Neural-network predictions for possibly hypothetical materials (not simulated directly).

Task: estimate the ML-r2SCAN result for a (1 0 0)-oriented NbAcO₄ surface (space group Cmc2₁) (from the bulk band edges).
Answer: ionization energy 5.84 eV

Task: estimate the ML-HSE06 result for a (10-12)-oriented surface of silver gallium sulfide (AgGaS₂) (space group P6₃/mmc) (from the bulk band edges).
Answer: ionization energy 6.49 eV

Q: What does ML-HSE06 give for a (1 2 2)-oriented V₂NiO₅ surface (space group Amm2) (from the bulk band edges)?
A: The ionization energy is 6.60 eV.

Q: What does ML-r2SCAN give for a (1 2 0)-oriented BiKO₂ surface (space group Fdd2) (from the bulk band edges)?
A: The ionization energy is 4.08 eV.

Q: What does ML-r2SCAN+rVV10 give for a (2 3 1)-oriented In₂TeS₄ surface (space group I4/m) (from the bulk band edges)?
A: The ionization energy is 6.11 eV.

Q: What does ML-HSE06 give for a (1 1 0)-oriented MgCu₂GeO₄ surface (space group Pmn2₁) (from the bulk band edges)?
A: The ionization energy is 5.45 eV.

Q: What does ML-r2SCAN give for a (1 1 1)-oriented surface of barium metavanadate (BaV₂O₆) (space group C2/m) (from the bulk band edges)?
A: The ionization energy is 7.64 eV.

Task: estimate the ML-r2SCAN result for the (11-1) surface of Fr2Sr2SiF10 (space group Cm) (from the bulk band edges).
Answer: ionization energy 7.12 eV